Estimates for ideal, clean interfaces

At the estimated r2SCAN+rVV10 level, the tetragonal ZrSiS(001)/hexagonal WN(10-12) interface shows a work of separation of 2.1 J/m2.
At the estimated r2SCAN+rVV10 level, the rhombohedral TlErS2(0001)/hexagonal GaS(0001) interface shows a work of separation of 0.2 J/m2.